Machine-learning estimates, not calculations

surrogate r2SCAN run on gallium monophosphide, interstitial As diffusion, charge state -1 finished: migration barrier = 0.82 eV
ML-predicted HSE06 run on wurtzite beryllium monoxide (P63mc, hexagonal), interstitial N diffusion, charge state +3 finished: migration barrier = 2.03 eV
ML-predicted r2SCAN run on elemental silicon, Si-vacancy-assisted migration of Si-site Fe, charge state +1 finished: migration barrier = 1.36 eV
estimated r2SCAN run on gallium(III) antimonide, interstitial Zr diffusion, charge state +4 finished: migration barrier = 1.71 eV
ML-predicted r2SCAN run on Cu2O (Pn-3m), Ge migration by the interstitial mechanism, cuprite, charge +4 finished: migration barrier = 0.88 eV
ML-predicted HSE06 run on bixbyite yttrium sesquioxide (Ia-3, cubic), interstitial Nb diffusion, charge state +5 finished: migration barrier = 1.99 eV
ML-HSE06 run on bixbyite scandium sesquioxide (Ia-3, cubic), interstitial Br diffusion, charge state +1 finished: migration barrier = 1.61 eV
ML-r2SCAN run on TaC (Fm-3m), F migration by the vacancy mechanism, rock-salt, on Ta's site, paired with a vacancy of Ta finished: migration barrier = 4.48 eV
estimated r2SCAN run on 3C-carborundum (F-43m, cubic), Si-vacancy-assisted migration of Si-site Zn, charge state -1 finished: migration barrier = 4.14 eV
surrogate HSE06 run on rutile titanium(IV) oxide (P42/mnm, tetragonal), interstitial Ni diffusion, charge state +3 finished: migration barrier = 1.09 eV
ML-estimated r2SCAN run on gallium mononitride, interstitial Zr diffusion, charge state +4 finished: migration barrier = 1.68 eV
estimated r2SCAN run on β-gallium sesquioxide (C2/m, monoclinic), interstitial Fe diffusion, charge state 0 finished: migration barrier = 0.19 eV
estimated r2SCAN run on rhombohedral yttrium oxide fluoride (R-3m, rhombohedral), interstitial N diffusion, charge state +3 finished: migration barrier = 1.21 eV
ML-HSE06 run on cadmium(II) telluride, interstitial Hf diffusion, charge state +3 finished: migration barrier = 1.38 eV
estimated r2SCAN run on zircon-type ZrSiO4 (I41/amd, tetragonal), interstitial S diffusion, charge state +2 finished: migration barrier = 1.39 eV
ML-estimated r2SCAN run on zinc monoxide, interstitial Co diffusion, charge state +3 finished: migration barrier = 1.31 eV